Surrogate-model predictions

Q: What does surrogate HSE06 give for Be on the Hf site neighboring Sc on the Hf site in HfO₂ (space group Pca2₁)?
A: The pairing energy (> 0 is attractive) for Be(Hf) (q = +1) + Sc(Hf) (q = 0) -> (Be(Hf)–Sc(Hf)) (q = +1) is 1.09 eV.